Machine-learning estimates, not calculations

HfO2 (Pca21), Se_O-V_O pair; ML-HSE06; pair binding energy for a Fermi level at the host's own trapped hole's level -1.42 eV
α-Al2O3, Sb-on-Al substitution directly beside the La-on-Al substitution; ML-predicted HSE06 (remark: shallow levels aren't counted); transition level above valence band (+3/+2) 0.11 eV
4H-SiC, Ga_C-Sr_C complex; ML-estimated HSE06; reaction energy gain for Ga_C(-1) + Sr_C(-2) → Ga_C–Sr_C(-3) -0.57 eV
silicon, Sc_Si-Cr_i complex; ML-predicted HSE06; defect-pair binding energy for Sc_Si(0) + Cr_i(+1) → Sc_Si–Cr_i(+1) 1.03 eV
monoclinic ZrO2, complex formed by Ti substituting for Zr and the vanadium interstitial; ML-predicted HSE06 (remark: shallow levels aren't counted); transition level above valence band (+4/+3) 0.1 eV
Ga2O3, substitutional As on the O sublattice diffusing with a O vacancy in charge state +1, β-phase; ML-estimated r2SCAN; migration enthalpy 2.58 eV
B1 MgO, zinc at a magnesium site beside barium substituting for magnesium; surrogate HSE06; charge-conserving binding energy for Ba_Mg(0) + Zn_Mg(-1) → Ba_Mg–Zn_Mg(-1) 0.26 eV
Hf0.5Zr0.5O2 in hafnia's polar orthorhombic form, with Hf and Zr in alternate (001) planes, complex of Cd in place of one Hf atom and P substituting for Zr; ML-predicted HSE06 (remark: shallow levels aren't counted); energy of the -1/-3 transition below the conduction band bottom 0.95 eV